Rough figures, taken from calculations and perturbed at random.

The value we adopt for the approximate DFT (r2SCAN) binding energy (positive if they attract) (B_N(0) + Mg_B(0) → B_N–Mg_B(0)) of B(N)–Mg(B) in hexagonal BN is about 3.81 eV.
When Al(Ge)–Y(Ge) in α-quartz GeO2 (remark: Al_Ge–Y_Ge can rearrange into a lower defect; Y_Ge can rearrange into a lower defect) is treated with approximate DFT (r2SCAN), the binding energy (positive if they attract) (Al_Ge(0) + Y_Ge(0) → Al_Ge–Y_Ge(0)) is about 1.44 eV.
Turning to Sn(Si)–O(i) in Si-I, the approximate hybrid DFT (HSE06) binding energy (positive if they attract) (Fermi level at the valence band's top) amounts to -0.20 eV.
The approximate hybrid DFT (HSE06) prediction for the binding energy (positive if they attract) (Fermi level at the conduction band's bottom) of Mg on Ga's site next to interstitial Ga in wurtzite GaN (P63mc) (remark: Mg_Ga–Ga_i(+2) has rearranged away from the named sites) is about 1.6 eV.
With approximate hybrid DFT (HSE06), the binding energy (positive if they attract) (F_O(+1) + Mg_Al(-1) → F_O–Mg_Al(0)) for F(O)–Mg(Al) in theta-Al2O3 is 1.08 eV.
The predicted binding energy (positive if they attract) (S_Ge(0) + v_Ge(-2) → S_Ge–v_Ge(-2)) for S(Ge)–V(Ge) in diamond-cubic Ge (Fd-3m, #227), using approximate DFT (r2SCAN), is about 2.8 eV.
This section concerns Si on La's site next to a vacancy of O in hexagonal La2O3 (P-3m1), whose binding energy (positive if they attract) (Fermi level at the host's own trapped hole's level) in approximate hybrid DFT (HSE06) is about 0.29 eV.
Within the approximate DFT (r2SCAN) approximation, the binding energy (positive if they attract) (Hf_Si(0) + v_O(0) → Hf_Si–v_O(0)) for Hf(Si)–V(O) in α-quartz SiO2 (P3221, #154) takes the value 0.09 eV.
With the approximate hybrid DFT (HSE06) functional, the binding energy (positive if they attract) (Mg_Hf(-2) + S_O(+4) → Mg_Hf–S_O(+2)) for Mg(Hf)–S(O) in monoclinic HfO2 works out to about 4.1 eV.
The approximate DFT (r2SCAN) number for the binding energy (positive if they attract) (Ti_Zr(0) + Y_Zr(-1) → Ti_Zr–Y_Zr(-1)) of Ti(Zr)–Y(Zr) in baddeleyite (ZrO2) is 0.3 eV.
Based on approximate DFT (r2SCAN), the binding energy (positive if they attract) (S_C(0) + H_i(0) → S_C–H_i(0)) for S on C's site next to interstitial H in C (Fd-3m) is estimated at about 3.14 eV.
In approximate PBE0, the binding energy (positive if they attract) (F_O(+1) + N_O(+4) → F_O–N_O(+5)) associated with F(O)–N(O) in C-type Y2O3 (remark: F_O–N_O(+5) may not be converged) is about -1.3 eV.
